| crystal | symmetry | functional | longitudinal sound velocity vL [km/s] |
|---|---|---|---|
| AgCuBa₂As₂ | P6̄m2 | ML-r2SCAN+rVV10 | 4.06 |
| AlAuHf | P6̄2m | ML-r²SCAN | 4.52 |